interface of AlGaAs (Al fraction 0.3125) with InAlP (In fraction 0.25) grown on InAs(001) / ML-HSE06 + SOC (remark: this method failed a lab check) / Ev(Al0.3125Ga0.6875As) - Ev(In0.25Al0.75P): 0.5 eV
Al2S2Se(100) surface (space group I41md, No. 109), from the bulk band edges / ML-HSE06 / ionization energy: 6.5 eV
Cu2SiSe3(010)/Rb2O(100) heterojunction / ML-r2SCAN+rVV10 with HSE06 band edges / Ev(Cu2SiSe3) - Ev(Rb2O): -0.4 eV
LiO4TaZn(101) surface (space group Imma, No. 74), from the bulk band edges / ML-HSE06 / ionization energy: 6.3 eV
Ba4Co4Ga3In3Mg2 (space group P-62m, No. 189) / ML-r2SCAN / bulk modulus B: 39 GPa
Pt3Te4 on BAs(110) / ML-r2SCAN / interfacial energy σ: 1.0 J/m^2
InSTeY (space group R3m, No. 160) / ML-HSE06 / estimated band gap: 1.0 eV
amorphous Si68Bi32 oxide / ML-r2SCAN+rVV10 (remark: a learned potential made the glass) / Young's modulus (Y): 55 GPa
NiSb4Sr2Zn3 (space group P-4m2, No. 115) / ML-r2SCAN / formation energy from the elements: -0.5 eV/atom
amorphous Sn40Ga40Al20 oxide / ML-r2SCAN+rVV10 (remark: a learned potential made the glass) / Young's modulus (Y): 135 GPa
AlHfVO6 (space group P21/c), temperature: 300 / ML-r2SCAN / κL (avg., isotopically pure, 300 K, r2SCAN-BTE): 4 W m⁻¹ K⁻¹
Ba2La3MnO8 (space group C2/m, No. 12) / ML-r2SCAN+U / conduction-band effective mass: 4 m0
TaC(100)/ZrB2(0001), coincidence cell 4 / ML-r2SCAN+rVV10 (remark: this method failed a lab check) / ideal work of separation (W_sep): 3.7 J/m^2
amorphous Si78Zr14Ti8 oxynitride with 23% N / ML-r2SCAN with HSE06's shift (remark: a learned potential made the glass; this method failed a lab check) / estimated band gap energy by the Tauc method: 3.9 eV
amorphous Co67Zr28Nb5 oxide / ML-r2SCAN with HSE06's shift (remark: a learned potential made the glass; this method failed a lab check) / estimated band gap energy by the Tauc method: 4.0 eV
GaSeTe (space group Cm, No. 8) / ML-r2SCAN and r2SCAN+rVV10 / optical permittivity ε_opt: 10